# Approximate values from a learned model

amorphous SiO₂–Al₂O₃ (69.3 mol% SiO₂, 30.7 mol% Al₂O₃) by ML-DFT (r2SCAN) (remark: a learned potential made the glass) -> formation energy E$_{f}$ -2.98 eV/atom